Machine-learning estimates, not calculations

Within surrogate r2SCAN+rVV10, the cubic Pt(110)/rhombohedral NaScO2(0001) interface (remark: this method failed a lab check: work of separation) is found to have a work of separation of 0.87 J/m2.

Within surrogate r2SCAN+rVV10, the hexagonal Ta2GaC(0001)/tetragonal V3S(101) interface is found to have a work of separation of 4.29 J/m2.

Within surrogate r2SCAN+rVV10, the orthorhombic Si2N2O(100)/orthorhombic AlGaN2(100) [wurtzite (11-20)] interface is found to have a work of separation of 2.82 J/m2.

the cubic V3Ge(110)/hexagonal HfB2(0001) interface was studied in surrogate r2SCAN+rVV10, where its work of separation equals 6.38 J/m2.

the cubic TiRe(100)/monoclinic Ga2S3(010) interface was studied in surrogate r2SCAN+rVV10 (remark: this method failed a lab check: work of separation), where its work of separation equals 2.48 J/m2.

the cubic AlP(110)/monoclinic ZrSe3(001) interface was studied in surrogate r2SCAN+rVV10, where its work of separation equals 0.37 J/m2.

Within surrogate r2SCAN+rVV10, Pb(111) on Ti-ended Ti3AlC2(0001) (312 MAX structure) (remark: this method has passed no lab check, and failed one on pairs that react) is found to have a work of separation of 2.69 J/m2.

Within surrogate r2SCAN+rVV10, the orthorhombic BaPd(010)/tetragonal CdZnTe2(112) [zincblende (110)] interface (remark: this method failed a lab check: work of separation) is found to have a work of separation of 0.83 J/m2.

Within surrogate r2SCAN+rVV10, the orthorhombic ZrSi2(001)/orthorhombic HfSi(001) interface is found to have a work of separation of 2.38 J/m2.

Within surrogate r2SCAN+rVV10, the cubic ScRh3(111)/hexagonal Os(10-11) interface is found to have a work of separation of 5.64 J/m2.

Within surrogate r2SCAN+rVV10, the hexagonal CdS(10-10)/cubic ZnAl2S4(111) interface is found to have a work of separation of 1 J/m2.

Within surrogate r2SCAN+rVV10, the monoclinic Pd5B2(100)/hexagonal Pd2Si(11-21) interface is found to have a work of separation of 2.98 J/m2.

P21/c ZrO2(11-1) on Aea2 Si2CN4(100) was studied in surrogate r2SCAN+rVV10, where its work of separation equals 1.41 J/m2.

the tetragonal Hf3Ge2(110)/trigonal SnSe2(0001) interface was studied in surrogate r2SCAN+rVV10 (remark: this method failed a lab check: work of separation), where its work of separation equals 3.23 J/m2.

Pm-3m ScPd3(100) on I4/mmm In(101) was studied in surrogate r2SCAN+rVV10, where its work of separation equals 2.94 J/m2.

the hexagonal WC(10-10)/cubic InSb(100) interface was studied in surrogate r2SCAN+rVV10 (remark: this method failed a lab check: work of separation), where its work of separation equals 1.95 J/m2.

Within surrogate r2SCAN+rVV10, the rhombohedral Ga2O3(01-12)/triclinic HfZrO4(001) [baddeleyite (001)] interface is found to have a work of separation of 2.54 J/m2.

Pm-3m NdCd(100) on Pnma IrSi(011) was studied in surrogate r2SCAN+rVV10, where its work of separation equals 3.43 J/m2.

a Fe(110)/CaTiO3(100) stack was studied in surrogate r2SCAN+rVV10 (remark: this method failed a lab check: a work of adhesion's change between two substrates), where its work of separation equals 1.61 J/m2.

Within surrogate r2SCAN+rVV10, I-42d AgInSe2(110) on R-3m Bi2Se3(0001) is found to have a work of separation of 0.2 J/m2.

Within surrogate r2SCAN+rVV10, the hexagonal Tb(10-10)/cubic KCl(100) interface (remark: this method failed a lab check: work of separation) is found to have a work of separation of 0.15 J/m2.

P63/m Nb3Se4(11-20) on Fm-3m Co2FeAl(111) was studied in surrogate r2SCAN+rVV10, where its work of separation equals 2.06 J/m2.

C2/m Nb6C5(11-1) on Pmn21 WTe2(001) was studied in surrogate r2SCAN+rVV10, where its work of separation equals 1.35 J/m2.

Within surrogate r2SCAN+rVV10, the cubic Pt(100)/orthorhombic CuSe2(001) interface is found to have a work of separation of 2.64 J/m2.

Within surrogate r2SCAN+rVV10, P4/mmm TaRu(111) on Pm-3m PbTiO3(110) (remark: this method failed a lab check: work of separation) is found to have a work of separation of 3.03 J/m2.

Within surrogate r2SCAN+rVV10, the cubic LaMg(100)/orthorhombic NiB(111) interface is found to have a work of separation of 3.01 J/m2.

the cubic Pd3Sn(111)/orthorhombic MgNb2O6(100) interface was studied in surrogate r2SCAN+rVV10 (remark: this method failed a lab check: work of separation), where its work of separation equals 0.99 J/m2.

Within surrogate r2SCAN+rVV10, the hexagonal WB2(10-12)/cubic Ti3InN(100) interface is found to have a work of separation of 4.45 J/m2.

Within surrogate r2SCAN+rVV10, the cubic Mo(110)/cubic SrTiO3(100) interface (remark: this method failed a lab check: work of separation) is found to have a work of separation of 2.17 J/m2.

Within surrogate r2SCAN+rVV10, the cubic YZn(100)/rhombohedral PdCoO2(01-12) interface is found to have a work of separation of 3.7 J/m2.

the trigonal Pd3P2S8(0001)/cubic Ge(111) interface was studied in surrogate r2SCAN+rVV10, where its work of separation equals 0.38 J/m2.

the orthorhombic CaAg(001)/6H SiC(10-10) interface was studied in surrogate r2SCAN+rVV10 (remark: this method failed a lab check: work of separation), where its work of separation equals 2.67 J/m2.